Estimated by a model fitted to DFT

With ML-estimated HSE06, we obtain for a complex of Ga on the Al site and Re on the Al site in α-alumina (R-3c) (remark: shallow levels aren't counted) a transition level above valence band (+4/+3) of 0.77 eV. With ML-estimated HSE06, we obtain for a complex of Ga on the C site and P on the C site in 4H-silicon carbide (remark: shallow levels aren't counted) a transition level above valence band (+1/0) of 0.94 eV. Calculations on a complex of In on the Hf site and Nb on the Hf site in monoclinic hafnium oxide (P2_1/c) with ML-estimated HSE06 (remark: shallow levels aren't counted) yield a transition level above valence band (0/-1) of 4.02 eV. Calculations on a complex of Li on the Ga site and K at an interstitial site in wurtzite gallium nitride (P6_3mc) with ML-predicted HSE06 (remark: shallow levels aren't counted) yield a transition level above valence band (0/-1) of 0.67 eV. With estimated HSE06, we obtain for a complex of C on the N site and Ca on the B site in h-boron nitride (P6_3/mmc) (remark: shallow levels aren't counted) a transition level above valence band (-1/-2) of 4.21 eV. With estimated HSE06, we obtain for a complex of Ba on the Zr site and Hf on the Zr site in baddeleyite (zirconia) (remark: shallow levels aren't counted) a transition level above valence band (+2/+1) of 0.28 eV.